Q: What does ML-r²SCAN give for CoInAs (F-43m, #216)?
A: The density is 7.7 g/cm3.

Task: estimate the ML-r2SCAN with spin–orbit coupling result for SrZr(PO4)2 (C2/c, #15).
Answer: magnitude of the valence-band spin splitting 0.0 meV